Values estimated by a neural network for possibly hypothetical materials.

[ML-DD-RSH-CAM with spin-orbit coupling] BaInGaO4 [P212121, No. 19]: estimated VBM–CBM gap = 5.26 eV